Estimates only: a machine-learned model predicted what each named method would give, and no value below is a calculation or measurement. Some random noise has been added.

For the neutral binding energy (referenced to the two isolated neutral defects, positive if pairing is favoured) of rutile SnO2 containing an extra Al atom between lattice sites and substitutional Bi on the O site as nearest neighbours, ML-HSE06 yields -0.3 eV.
As for a vacancy on the O sublattice and Cu substituting for Zr side by side in monoclinic ZrO2, the pair binding energy (energy of the isolated neutral defects minus that of the neutral pair) with ML-HSE06 comes out at 5.99 eV.
For orthorhombic Si2N2O with the Mn interstitial sitting right next to the In-on-Si substitution, the defect-pair binding energy (all species neutral, positive for attraction) expected from ML-HSE06 is 5.83 eV.
The defect binding energy (pair and separate parts all uncharged, positive means bound) that ML-HSE06 assigns to Sb occupying one F site and interstitial Ti in adjacent positions in the CaF2 lattice is 4.7 eV.
This section concerns a pair of adjacent defects in CaF2 comprising Bi occupying one F site and the Au interstitial (remark: all defects neutral), whose defect-pair binding energy in ML-HSE06 is 2.3 eV.
For a pair of adjacent defects in hafnon, HfSiO4 comprising substitutional Pd on the Hf site and a single As atom replacing Si, ML-HSE06 gives the association energy (energy released on pairing, with all species neutral) as 5.9 eV.
ML-HSE06 pair binding strength (energy by which the neutral pair lies below its separate neutral constituents) for the nearest-neighbour pair of Ba substituting for Mg and a single H atom replacing O in MgO: about 1.0 eV.
We report the ML-HSE06 binding energy (drop in energy from two distant neutral defects to one neutral pair) for Fe on the In sublattice as a nearest neighbour of a vacant As site in In0.5Ga0.5As, with In and Ga in alternate (001) planes (the real alloy is mostly random) as about -0.20 eV.
The ML-HSE06 binding energy (separated minus paired, all defects neutral) for substitutional Zr on the W site adjacent to P occupying one Se site in bulk 2H-WSe2 is 0.1 eV.
The table lists the ML-HSE06 binding energy for the Sb_Se substitutional defect adjacent to Mn at a site normally held by W in monolayer WSe2 (remark: all defects neutral) as 0.9 eV.
